Surrogate-model predictions

c-Si, Na interstitial with one Bi atom in place of a host Si atom as its nearest neighbour
functional: ML-HSE06
remark: shallow levels aren't counted
transition level for +2/+1 relative to the VBM: 0.78 eV

monoclinic HfO2, Mo in place of one Hf atom next to a Mn_i interstitial
functional: ML-predicted HSE06
binding energy (positive if they attract) (Mo_Hf(+2) + Mn_i(+3) → Mo_Hf–Mn_i(+5)): -1.09 eV

β-Ga2O3, La on Ga's site next to a vacancy of Ga
functional: ML-HSE06
fixed-charge binding energy for La_Ga(0) + v_Ga(0) → La_Ga–v_Ga(0): 1.34 eV

Al2O3 (space group R-3c), migration of interstitial Nb, corundum, charge +2
functional: surrogate r2SCAN
kinetic barrier to long-range diffusion: 3.07 eV